| formula | space group | system | method | remark | result |
|---|---|---|---|---|---|
| polar orthorhombic hafnia-type ZrO<sub>2</sub>(110) covered by Cu(111) | - | - | ML-r2SCAN+rVV10 | this method failed a lab check | work of separation 1.30 J/m² |
| CaAl2 | R-3m | - | ML-r²SCAN | - | plasma frequency 4.70 eV |
| Y<sub>2</sub>SiO<sub>5</sub>(001) covered by Pd(001) | - | - | ML-r2SCAN+rVV10 with HSE06 band edges | - | electron barrier 3.92 eV |
| In<sub>0.0625</sub>Al<sub>0.625</sub>Ga<sub>0.3125</sub>As/GaAs<sub>0.6875</sub>P<sub>0.3125</sub> heterojunction on a (001) GaAs substrate | - | - | ML-HSE06+SOC | this method failed a lab check | hole barrier from the first layer into the second -0.24 eV |
| Li<sub>2</sub>CoO<sub>2</sub>F | P-3m1 | - | ML-r2SCAN+U | - | predicted band gap 2.97 eV |
| Na<sub>2</sub>BiSbS<sub>4</sub> | P2<sub>1</sub>/m | - | ML-r²SCAN | - | electronic permittivity 7.85 |
| R3m GeTe(11-20) on Pnma LaYO3(001), fit 2 | - | - | ML-r2SCAN+rVV10 with HSE06 band edges | - | valence offset (film less substrate) 3.08 eV |
| β-Al1.5In0.5O3/β-Al0.5Ga1.5O3 on β-Gd2O3(001) | - | - | an ML model of a dielectric-dependent hybrid+SOC | this method failed a lab check | hole barrier from the first layer into the second -0.35 eV |
| a-Ge<sub>12</sub>As<sub>6</sub>Sb<sub>10</sub>S<sub>72</sub> (at.%) | - | - | ML-r2SCAN+rVV10 | a learned potential made the glass | formation energy -0.14 eV/atom |
| In<sub>0.1875</sub>Ga<sub>0.8125</sub>Sb/Hg<sub>0.3125</sub>Cd<sub>0.6875</sub>Se heterojunction on a (001) InAs substrate | - | - | ML-HSE06+SOC | this method failed a lab check | hole barrier from the first layer into the second 1.18 eV |
| c-BN(110) covered by Lu | - | - | ML-r²SCAN | - | interface energy 0.66 J/m² |
| La<sub>3</sub>SbN | Cmmm | - | ML-r2SCAN+rVV10 | - | formation energy -1.27 eV/atom |
| a-Ge<sub>16</sub>Si<sub>26</sub>Te<sub>25</sub>Se<sub>33</sub> (at.%) | - | - | ML-r2SCAN+D3 | a learned potential made the glass | predicted gap without tail states 1.57 eV |
| GaSb/InP<sub>0.625</sub>Sb<sub>0.375</sub> heterojunction on a (001) Al<sub>0.0625</sub>Ga<sub>0.9375</sub>Sb substrate | - | - | ML-HSE06+SOC | this method failed a lab check | hole barrier from the first layer into the second 0.38 eV |
| HfGeSe<sub>3</sub> | R3m | interstitial Ge (Ge<sub>i</sub>) diffusion, ion charge: 2, path: the easiest | ML-HSE06 on a learned potential's paths | - | migration barrier 0.57 eV |
| a-Al<sub>2</sub>O<sub>3</sub>–Bi<sub>2</sub>O<sub>3</sub> (63 mol% Al<sub>2</sub>O<sub>3</sub>, 37 mol% Bi<sub>2</sub>O<sub>3</sub>) | - | - | ML-r²SCAN | a learned potential made the glass | static dielectric constant 14.7 |